Estimated by a model fitted to DFT

film of NbGa₃ (001) [I4/mmm] on PrAlO₃ (011̄2) [R3̄c] by estimated r²SCAN+rVV10 (remark: this method failed a lab check: work of separation) → interfacial work of separation 1.4 J/m^2
Tl (0001) on top of β-silicon nitride-type Si₃N₄ (101̄0) by estimated r²SCAN+rVV10 (remark: this method failed its lab check) → interfacial work of separation 0.8 J/m^2
Ni (001) on top of LaPO₄ (001) by estimated r²SCAN+rVV10 (remark: this method failed a lab check: a work of adhesion's change between two substrates) → interfacial work of separation 1.1 J/m^2
film of TmIn₃ (110) [Pm3̄m] on TaP (001) [I4₁md] by estimated r²SCAN+rVV10 → interfacial work of separation 3.4 J/m^2
film of NdPt₂ (110) [Fd3̄m] on Nb₃Sn (110) [Pm3̄n] by estimated r²SCAN+rVV10 → interfacial work of separation 4.8 J/m^2
Cmcm TiSi2(010) on Pm-3m NbRh3(100) by estimated r²SCAN+rVV10 → interfacial work of separation 4.9 J/m^2
film of SrZnO₂ (100) [Pnma] on RbLuO₂ (0001) [R3̄m] by estimated r²SCAN+rVV10 → interfacial work of separation 1.3 J/m^2
Pnma SrNbO3(100) on Pmc21 AlInN2(100) [wurtzite (11-20)] by estimated r²SCAN+rVV10 (remark: this method failed a lab check: work of separation) → interfacial work of separation 2 J/m^2